Learned estimates of DFT results for real and hypothetical materials (not calculations).

Al2 Co1 Ga8 (space group C2/m)
functional: ML-r²SCAN
electronic DOS at the Fermi energy: 0.302 per eV per atom

Pd9 Rh3 Sc4 (space group P$\bar{6}$m2)
functional: ML-r²SCAN
electronic DOS at the Fermi energy: 0.619 per eV per atom

Ag8 Al3 In2 (space group C2/m)
functional: ML-r²SCAN
electronic DOS at the Fermi energy: 0.267 per eV per atom

NiAuBi4 (space group P21/c)
functional: ML-r2SCAN+rVV10
electronic DOS at the Fermi energy: 0.501 per eV per atom

BaRhS (space group P213)
functional: ML-r2SCAN+rVV10
electronic DOS at the Fermi energy: 0.378 per eV per atom

Fe1 Gd3 Pd3 Pt9 Zr2 (space group Pm)
functional: ML-r²SCAN
electronic DOS at the Fermi energy: 0.373 per eV per atom

N1 Pd1 Te4 (space group P2/m)
functional: ML-r2SCAN+rVV10
electronic DOS at the Fermi energy: 0.430 per eV per atom

Ca2Ce2U5FeO18 (space group I-4m2)
functional: ML-r2SCAN+U
electronic DOS at the Fermi energy: 0.567 per eV per atom

YAlZn (space group P-62m)
functional: ML-r²SCAN
electronic DOS at the Fermi energy: 0.217 per eV per atom

SrCuPd2 (space group Pnma)
functional: ML-r²SCAN
electronic DOS at the Fermi energy: 0.291 per eV per atom

Ca3 Pt2 (space group P$\bar{3}$m1)
functional: ML-r²SCAN
electronic DOS at the Fermi energy: 0.364 per eV per atom

N6 O2 Sc4 Ta1 Ti3 (space group I4/m)
functional: ML-r²SCAN
electronic DOS at the Fermi energy: 0.334 per eV per atom

Au2 Ge2 Ho1 (space group P4/nmm)
functional: ML-r²SCAN
electronic DOS at the Fermi energy: 0.298 per eV per atom

CaSi7 (space group Fm-3m)
functional: ML-r²SCAN
electronic DOS at the Fermi energy: 0.211 per eV per atom

Pd5PtAl6 (space group Pmm2)
functional: ML-r²SCAN
electronic DOS at the Fermi energy: 0.297 per eV per atom

Dy1 P3 Rh4 V1 (space group P1)
functional: ML-r²SCAN
electronic DOS at the Fermi energy: 0.342 per eV per atom

Ge1 Ni1 Tb1 (space group Pnma)
functional: ML-r²SCAN
electronic DOS at the Fermi energy: 0.579 per eV per atom

Al9 Au2 Ho3 (space group Immm)
functional: ML-r²SCAN
electronic DOS at the Fermi energy: 0.258 per eV per atom

Ca1 Cu3 Ge2 (space group C2/m)
functional: ML-r²SCAN
electronic DOS at the Fermi energy: 0.354 per eV per atom

Al8 Au2 Cr1 Cu1 (space group P2/m)
functional: ML-r²SCAN
electronic DOS at the Fermi energy: 0.290 per eV per atom

Ga1 Mo1 Ni2 Re2 Si2 (space group P$\bar{4}$m2)
functional: ML-r²SCAN
electronic DOS at the Fermi energy: 0.520 per eV per atom

Ag1 La1 Y2 (space group P4/mmm)
functional: ML-r²SCAN
electronic DOS at the Fermi energy: 0.97 per eV per atom

Al5 Co1 Mn4 (space group P4/mmm)
functional: ML-r²SCAN
electronic DOS at the Fermi energy: 0.391 per eV per atom

Co1 Fe3 Sb8 (space group P6$_3$/mmc)
functional: ML-r²SCAN
electronic DOS at the Fermi energy: 0.289 per eV per atom

MnTe7 (space group I4/mmm)
functional: ML-r²SCAN
electronic DOS at the Fermi energy: 0.363 per eV per atom

Bi1 Nb2 Rh10 Sc1 Sr1 (space group P4/mmm)
functional: ML-r²SCAN
electronic DOS at the Fermi energy: 0.619 per eV per atom

Ge1 Mn6 S10 Se1 (space group C2/m)
functional: ML-r2SCAN+rVV10
electronic DOS at the Fermi energy: 0.266 per eV per atom

La1 Sn6 Ta6 (space group P6/mmm)
functional: ML-r²SCAN
electronic DOS at the Fermi energy: 0.217 per eV per atom

Ca5 Rh4 Ru1 (space group P4/mmm)
functional: ML-r²SCAN
electronic DOS at the Fermi energy: 0.576 per eV per atom

Ag1 Ga6 Sn2 (space group C2/m)
functional: ML-r²SCAN
electronic DOS at the Fermi energy: 0.340 per eV per atom

Ag1 Se4 Te2 (space group Imm2)
functional: ML-r2SCAN+rVV10
electronic DOS at the Fermi energy: 0.330 per eV per atom

Ir1 Li4 Ru5 (space group C2/m)
functional: ML-r²SCAN
electronic DOS at the Fermi energy: 0.553 per eV per atom